Rough figures, taken from calculations and perturbed at random

According to approximate HSE06, N on C's site next to O on C's site in 4H-SiC has an association energy for N_C(+1) + O_C(0) + 2 e⁻ → N_C–O_C(-1) of 0.49 eV.